- trigonal intermetallic Sc4Pt2Cu3 in P-3m1: ML-r²SCAN imaginary part of the dielectric constant due to interband transitions at 0.5 eV 95
- hexagonal lanthanum magnesium boride LaMg3B2 in P6/mmm: ML-r²SCAN imaginary part of the dielectric constant due to interband transitions at 0.5 eV 46
- tetragonal intermetallic Ba8W4Zn3 in I4/mmm: ML-r2SCAN+rVV10 imaginary part of the dielectric constant due to interband transitions at 0.5 eV 39
- HfPt4Cu in F-43m: ML-r²SCAN imaginary part of the dielectric constant due to interband transitions at 0.5 eV 64
- LaNi12B6 in Pmma: ML-r²SCAN imaginary part of the dielectric constant due to interband transitions at 0.5 eV 87
- PtMn5 in Cmmm: ML-r²SCAN imaginary part of the dielectric constant due to interband transitions at 0.5 eV 32
- hexagonal intermetallic Mg3Rh2IrIn3 in P-62m: ML-r²SCAN imaginary part of the dielectric constant due to interband transitions at 0.5 eV 63
- NaLiZr10InBi3 in Pm: ML-r²SCAN imaginary part of the dielectric constant due to interband transitions at 0.5 eV 54
- monoclinic intermetallic Sc6Co5In in Cm: ML-r²SCAN imaginary part of the dielectric constant due to interband transitions at 0.5 eV 47
- tetragonal Mo6N3NiSi6Sr2 in I4/mmm: ML-r²SCAN imaginary part of the dielectric constant due to interband transitions at 0.5 eV 40
- cubic intermetallic Nb2CrMn in Fm-3m: ML-r²SCAN imaginary part of the dielectric constant due to interband transitions at 0.5 eV 37
- ZrRh7In5 in Imm2: ML-r²SCAN imaginary part of the dielectric constant due to interband transitions at 0.5 eV 68
- tetragonal intermetallic Ca5Ag2Pt in I4/mcm: ML-r²SCAN imaginary part of the dielectric constant due to interband transitions at 0.5 eV 73
- tetragonal intermetallic NbRh5Zn4 in P4/mmm: ML-r²SCAN imaginary part of the dielectric constant due to interband transitions at 0.5 eV 69
- Rh3Sn5 in P21/m: ML-r²SCAN imaginary part of the dielectric constant due to interband transitions at 0.5 eV 41
- cubic intermetallic AlNi4Sn12 in Im-3: ML-r²SCAN imaginary part of the dielectric constant due to interband transitions at 0.5 eV 120
- Pd4Si2Te5 in R-3m: ML-r2SCAN+rVV10 imaginary part of the dielectric constant due to interband transitions at 0.5 eV 60
- triclinic intermetallic CaIrPdSn in P1: ML-r²SCAN imaginary part of the dielectric constant due to interband transitions at 0.5 eV 57
- Ce3Os in Pnma: ML-r²SCAN imaginary part of the dielectric constant due to interband transitions at 0.5 eV 103
- Cr2Zn3AuAl4 in P4mm: ML-r²SCAN imaginary part of the dielectric constant due to interband transitions at 0.5 eV 45
- tetragonal intermetallic MgZn3Pd5 in P4/mmm: ML-r²SCAN imaginary part of the dielectric constant due to interband transitions at 0.5 eV 47
- orthorhombic intermetallic Fe4Ni6Hg5 in Amm2: ML-r²SCAN imaginary part of the dielectric constant due to interband transitions at 0.5 eV 67
- monoclinic AsAu8Sb2 in C2/m: ML-r²SCAN imaginary part of the dielectric constant due to interband transitions at 0.5 eV 110
- orthorhombic intermetallic La2PdSr6 in Amm2: ML-r²SCAN imaginary part of the dielectric constant due to interband transitions at 0.5 eV 60
- monoclinic lithium nickel telluride LiNi6Te in P21/m: ML-r²SCAN imaginary part of the dielectric constant due to interband transitions at 0.5 eV 86
- Th3Ni13B2 in P6/mmm: ML-r²SCAN imaginary part of the dielectric constant due to interband transitions at 0.5 eV 84
- tetragonal AsGePd2Sr in I4mm: ML-r²SCAN imaginary part of the dielectric constant due to interband transitions at 0.5 eV 29
- monoclinic intermetallic Ni5V7 in C2/m: ML-r²SCAN imaginary part of the dielectric constant due to interband transitions at 0.5 eV 103
- tetragonal calcium rhodium silicide CaRh2Si2 in I4/mmm: ML-r²SCAN imaginary part of the dielectric constant due to interband transitions at 0.5 eV 21
- orthorhombic Au3La2Pd2Sb12Te in Pmc21: ML-r2SCAN+rVV10 imaginary part of the dielectric constant due to interband transitions at 0.5 eV 53
- tetragonal calcium platinum sulfide CaPt4S2 in P42/mnm: ML-r²SCAN imaginary part of the dielectric constant due to interband transitions at 0.5 eV 42
- Pd3Pt4 in P21/m: ML-r²SCAN imaginary part of the dielectric constant due to interband transitions at 0.5 eV 154